Estimates for ideal, clean interfaces

Compound	Method	Remark	Work of separation [J/m²]
YSi(010) (CrB structure)/Cu(111) interface	ML-estimated r2SCAN+rVV10	this method has passed no lab check, and failed one on pairs that react	2.33
TiSi2(111) (Fddd)/TaRu(111) (P4/mmm) interface	ML-estimated r2SCAN+rVV10	-	4.54
Sn(100) on Sn-ended Ti2SnC(0001) (211 MAX structure)	ML-estimated r2SCAN+rVV10	this method has passed no lab check, and failed one on pairs that react	1.42
TiSi2(010) (Cmcm)/BaSnO3(100) (Pm-3m) interface	ML-estimated r2SCAN+rVV10	this method failed a lab check: work of separation	2.4